1. thallium manganese uranium selenide TlMnUSe$_3$ (Cmcm, orthorhombic): ML-HSE06 predicted energy gap 1.6 eV
2. melt-quenched amorphous zinc aluminum gallium magnesium oxide (Al/(Zn+Al+Ga+Mg) = 0.25, Ga/(Zn+Al+Ga+Mg) = 0.07, Mg/(Zn+Al+Ga+Mg) = 0.07): ML-r²SCAN (remark: a learned potential made the glass) ε$_s$ 11